Surrogate-model predictions

ML-predicted r2SCAN+rVV10 run on Cmcm BaPd(010) on R-3m NaErS2(0001) (remark: this method failed a lab check: work of separation) finished: work of separation = 0.8 J/m²
ML-predicted r2SCAN+rVV10 run on YPt3(110)/orthorhombic CsPbBr3(010) interface (remark: this method failed a lab check: work of separation) finished: work of separation = 1.45 J/m²
ML-predicted r2SCAN+rVV10 run on SiGe(110)/Cu2SiSe3(010) interface finished: work of separation = 1.92 J/m²
ML-predicted r2SCAN+rVV10 run on In(101)/LiI(100) interface (remark: this method failed a lab check: work of separation) finished: work of separation = 0.3 J/m²
ML-predicted r2SCAN+rVV10 run on DyH2(110)/rhombohedral LaAlO3(10-14) interface (remark: this method failed a lab check: work of separation) finished: work of separation = 1.98 J/m²
ML-predicted r2SCAN+rVV10 run on Ac(111)/IrGe4(0001) interface finished: work of separation = 2.57 J/m²
ML-predicted r2SCAN+rVV10 run on Nb5B6(010)/FeNi3(100) interface finished: work of separation = 4.86 J/m²
ML-predicted r2SCAN+rVV10 run on R-3m Bi4Te3(10-14) on P63mc PbI2(0001) [4H polytype] finished: work of separation = 0.2 J/m²
ML-predicted r2SCAN+rVV10 run on Sr2Ru3O10(100)/CuS(0001) interface finished: work of separation = 0.98 J/m²
ML-predicted r2SCAN+rVV10 run on β-MoTe2(001)/TiS3(10-1) interface (remark: this method failed a lab check: work of separation) finished: work of separation = 0.32 J/m²
ML-predicted r2SCAN+rVV10 run on Pm-3m PdCu3(111) on R-3c Ga2O3(10-11) (remark: this method failed a lab check: work of separation) finished: work of separation = 1.72 J/m²
ML-predicted r2SCAN+rVV10 run on P-31m Ta2N(10-10) on P6/mmm SrAg5(11-21) finished: work of separation = 2.45 J/m²
ML-predicted r2SCAN+rVV10 run on TiO2(112) (I41/amd)/LiBr(100) interface finished: work of separation = 0.68 J/m²
ML-predicted r2SCAN+rVV10 run on R-3 CaSnO3(01-12) on Pmc21 AlGaN2(010) [wurtzite (10-10)] finished: work of separation = 1.31 J/m²
ML-predicted r2SCAN+rVV10 run on LaGa2(10-12)/Cu2O(110) interface (remark: this method failed a lab check: work of separation) finished: work of separation = 2.77 J/m²
ML-predicted r2SCAN+rVV10 run on YPO4(110)/BaHfN2(001) interface finished: work of separation = 0.52 J/m²
ML-predicted r2SCAN+rVV10 run on NbGe2(10-10)/BeSe(100) interface (remark: this method failed a lab check: work of separation) finished: work of separation = 1.49 J/m²
ML-predicted r2SCAN+rVV10 run on SrGa4(112)/Ti2AlN(0001) interface finished: work of separation = 3.1 J/m²
ML-predicted r2SCAN+rVV10 run on KErTe2(10-14)/Ca2Ge(100) interface finished: work of separation = 0.86 J/m²
ML-predicted r2SCAN+rVV10 run on VB(111)/AgScSe2(0001) interface (remark: this method failed a lab check: work of separation) finished: work of separation = 1.37 J/m²
ML-predicted r2SCAN+rVV10 run on Y2C(0001)/Si(110) interface (remark: this method failed a lab check: work of separation) finished: work of separation = 3.31 J/m²
ML-predicted r2SCAN+rVV10 run on Imm2 Cu2SnTe3(101) on P-3m1 HfSe2(0001) (remark: this method failed a lab check: work of separation) finished: work of separation = 0.31 J/m²
ML-predicted r2SCAN+rVV10 run on Pa-3 PdAs2(110) on P4/mmm BaNb4O6(001) finished: work of separation = 0.89 J/m²
ML-predicted r2SCAN+rVV10 run on PtSe2(0001)/Ir4Si5(10-1) interface finished: work of separation = 1.09 J/m²